Surrogate-model predictions

ML-predicted r2SCAN+rVV10 predicts that Fm-3m Yb(111) on Pm-3m ScAl3(111) has a work of separation (WoS) of 1.96 J/m^2.
ML-predicted r2SCAN+rVV10 gives R-3m CsICl2(01-12)/C2/c Al2Ge2O7(11-1) a work of separation (WoS) of 0.39 J/m^2.
ML-predicted r2SCAN+rVV10 predicts that I4/m Zr5Te4(100) on R-3m RbSmO2(10-14) (remark: this method failed a lab check: work of separation) has a work of separation (WoS) of 0.47 J/m^2.
ML-predicted r2SCAN+rVV10 predicts that P63/mmc Nb2GaC(0001) on Fd-3m SrPd2(111) has a work of separation (WoS) of 2.59 J/m^2.
ML-predicted r2SCAN+rVV10 gives Pm-3m ScAl3(110)/P-6m2 TaN(11-20) a work of separation (WoS) of 3.51 J/m^2.
ML-predicted r2SCAN+rVV10 gives F-43m LuNiSb(110) on Pm-3m SrTiO3(110) a work of separation (WoS) of 1.73 J/m^2.
ML-predicted r2SCAN+rVV10 gives C2/c Pd5B2(100)/R-3m B6As(10-11) (remark: this method failed a lab check: work of separation) a work of separation (WoS) of 3.1 J/m^2.
ML-predicted r2SCAN+rVV10 predicts that I4/mcm Cr5B3(101)/Fm-3m Pt(100) has a work of separation (WoS) of 5.61 J/m^2.
ML-predicted r2SCAN+rVV10 gives P6_3/mcm Mn5Ge3(10-10)/P6_3/mmc Ru(10-11) a work of separation (WoS) of 4.08 J/m^2.
ML-predicted r2SCAN+rVV10 gives I-4 ZnIn2Te4(100) on P-4m2 InGaAs2(100) [zincblende (110)] a work of separation (WoS) of 0.53 J/m^2.
ML-predicted r2SCAN+rVV10 gives Pm-3n V3Sn(100)/P-62m Pt2Ge(10-11) a work of separation (WoS) of 4.03 J/m^2.
ML-predicted r2SCAN+rVV10 predicts that P6_3/mmc ZrNi3(10-10)/Pm-3m CoGa(110) has a work of separation (WoS) of 3.75 J/m^2.
ML-predicted r2SCAN+rVV10 predicts that Pm-3n Nb3Sn(110)/Pm-3n Nb3Au(110) has a work of separation (WoS) of 5.29 J/m^2.
ML-predicted r2SCAN+rVV10 gives I4/mcm AgAuF4(112)/Pnma BaH2(001) a work of separation (WoS) of 1.07 J/m^2.
ML-predicted r2SCAN+rVV10 gives Fm-3m Pd(110)/C2/m GaTe(20-1) (remark: this method failed a lab check: work of separation) a work of separation (WoS) of 1.55 J/m^2.
ML-predicted r2SCAN+rVV10 predicts that P4_2/mnm IrO2(101)/P4/mmm CoPt(001) has a work of separation (WoS) of 3.61 J/m^2.